Learned estimates of DFT results for possibly hypothetical materials (not calculations)

- tetragonal Sc-Zr-Au compound Sc₄ZrAu₃ in P4/mmm, No. 123: ML-r2SCAN elastic stiffness C11 142 GPa